Machine-learning estimates, not calculations

When the MoS2(0001) [R3m]/AlInN2(110) [Pmc2_1] [wurtzite (10-10)] interface is calculated with ML-r²SCAN+rVV10, the ideal work of separation is 0.65 J m⁻². When Y(0001) on ZrSiO4(100) (zircon structure) is calculated with ML-r²SCAN+rVV10 (remark: this method failed a lab check: a work of adhesion's change between two substrates), the ideal work of separation is 1.91 J m⁻². When the CoGe(110) [C2/m]/Sb2TeSe2(0001) [R3m] interface is calculated with ML-r²SCAN+rVV10 (remark: this method failed a lab check: work of separation), the ideal work of separation is 1.14 J m⁻². When the TmIn3(110) [Pm-3m]/Pd(111) [Fm-3m] interface is calculated with ML-r²SCAN+rVV10, the ideal work of separation is 3.39 J m⁻². When the Ga2Se3(010) [Cc]/ZnSnO3(11-20) [R3c] interface is calculated with ML-r²SCAN+rVV10, the ideal work of separation is 0.85 J m⁻². When the MnTe(10-10) [P6_3/mmc]/TlBiTe2(0001) [R-3m] interface is calculated with ML-r²SCAN+rVV10, the ideal work of separation is 0.27 J m⁻². When Im-3m Nb(110) on Fm-3m NaF(100) is calculated with ML-r²SCAN+rVV10 (remark: this method failed a lab check: work of separation), the ideal work of separation is 0.45 J m⁻². We ran ML-r²SCAN+rVV10 on the PbS(111) [Fm-3m]/RbSmS2(0001) [R-3m] interface and found that its ideal work of separation is 0.82 J m⁻².